# Values estimated by a neural network for possibly hypothetical materials

ML-r2SCAN run on AgNi5Rh in P4/mmm finished: shear modulus = 73 GPa
ML-r2SCAN run on Hf₄N₅Rb in P-6m2, #187 finished: shear modulus = 104 GPa
ML-r2SCAN run on Ca₄In₃La in P4/mmm, #123 finished: shear modulus = 21 GPa
ML-r2SCAN run on CuTaY in Imma, #74 finished: shear modulus = 40 GPa
ML-r2SCAN run on AgF₄La in P4/mmm, #123 finished: shear modulus = 25 GPa
ML-r²SCAN+rVV10 run on Al₄Cu₃Ga₈Rh₃ in Pcca, #54 finished: shear modulus = 64 GPa
ML-r2SCAN run on ErSi₂Ti₃ in C2/m, #12 finished: shear modulus = 70 GPa
ML-r²SCAN+U run on Lu₂MgO₆Ti in R-3, #148 finished: shear modulus = 85 GPa
ML-r2SCAN run on Ca₃LaMg₂ in P1, #1 finished: shear modulus = 13 GPa
ML-r2SCAN run on In₆La₆Mg₂Ni in P2/c, #13 finished: shear modulus = 25 GPa
ML-r2SCAN run on SSe₂Zn₃ in P-3m1, #164 finished: shear modulus = 34 GPa
ML-r²SCAN+rVV10 run on Br₆InLiPb₂ in R3, #146 finished: shear modulus = 5 GPa